Estimates from a network trained on simulations:

ML-HSE06 with spin–orbit coupling gives a Hg0.5Zn0.5S0.375Se0.625/InP heterostructure, (001) orientation, at the in-plane lattice constant of InP (remark: this method failed a lab check) a hole barrier from Hg0.5Zn0.5S0.375Se0.625 into InP of -0.12 eV.
ML-HSE06 with spin–orbit coupling gives a Ga0.125In0.875As/GaAs heterostructure, (001) orientation, at the in-plane lattice constant of In0.9375Al0.0625P (remark: this method failed a lab check) a hole barrier from In0.875Ga0.125As into GaAs of -0.01 eV.
ML-HSE06 with spin–orbit coupling gives In0.625Ga0.375As0.9375P0.0625/Si on InP(001) (remark: this method failed a lab check) a hole barrier from In0.625Ga0.375As0.9375P0.0625 into Si of -0.02 eV.
ML-HSE06 with spin–orbit coupling predicts that a GaAs/Ga0.9375In0.0625As heterostructure, (110) orientation, at the in-plane lattice constant of GaP (remark: this method failed a lab check) has a hole barrier from GaAs into In0.0625Ga0.9375As of -0.04 eV.
ML-HSE06 with spin–orbit coupling predicts that an In0.0625Al0.0625Ga0.875Sb/Al0.8125In0.1875P heterostructure, (001) orientation, at the in-plane lattice constant of InAs0.5625P0.4375 (remark: this method failed a lab check) has a hole barrier from In0.0625Al0.0625Ga0.875Sb into In0.1875Al0.8125P of 1.20 eV.
ML-HSE06 with spin–orbit coupling predicts that an InAs/In0.25Al0.75As0.625Sb0.375 heterostructure, (110) orientation, at the in-plane lattice constant of InP (remark: this method failed a lab check) has a hole barrier from InAs into In0.25Al0.75As0.625Sb0.375 of 0.10 eV.
ML-HSE06 with spin–orbit coupling predicts that a Zn0.75Cd0.25S0.5Te0.5/Mg0.75Hg0.25S heterostructure, (001) orientation, at the in-plane lattice constant of Al0.9375Ga0.0625Sb (remark: this method failed a lab check) has a hole barrier from Zn0.75Cd0.25S0.5Te0.5 into Hg0.25Mg0.75S of 1.04 eV.
ML-HSE06 with spin–orbit coupling predicts that Zn0.6875Mg0.3125S0.4375Se0.5625/In0.5Al0.5As0.625P0.375 on GaAs(001) (remark: this method failed a lab check) has a hole barrier from Zn0.6875Mg0.3125S0.4375Se0.5625 into In0.5Al0.5As0.625P0.375 of -1.13 eV.
ML-HSE06 with spin–orbit coupling predicts that an In0.0625Ga0.9375P0.9375Sb0.0625/In0.3125Ga0.6875As0.4375Sb0.5625 heterostructure, (001) orientation, at the in-plane lattice constant of InP (remark: this method failed a lab check) has a hole barrier from In0.0625Ga0.9375P0.9375Sb0.0625 into In0.3125Ga0.6875As0.4375Sb0.5625 of -0.51 eV.
ML-HSE06 with spin–orbit coupling predicts that a Ge0.1875Si0.8125/Ge0.84375Si0.15625 heterostructure, (001) orientation, at the in-plane lattice constant of Sn (remark: this method failed a lab check) has a hole barrier from Si0.8125Ge0.1875 into Si0.15625Ge0.84375 of -0.28 eV.
ML-HSE06 with spin–orbit coupling gives an AlP0.1875As0.8125/Al0.9375In0.0625As heterostructure, (001) orientation, at the in-plane lattice constant of Al0.875Ga0.125As (remark: this method failed a lab check) a hole barrier from AlAs0.8125P0.1875 into In0.0625Al0.9375As of -0.13 eV.
ML-HSE06 with spin–orbit coupling gives a Ga0.5Al0.5Sb/In0.375Al0.625P0.25Sb0.75 heterostructure, (110) orientation, at the in-plane lattice constant of CdS0.1875Se0.8125 (remark: this method failed a lab check) a hole barrier from Al0.5Ga0.5Sb into In0.375Al0.625P0.25Sb0.75 of 0.21 eV.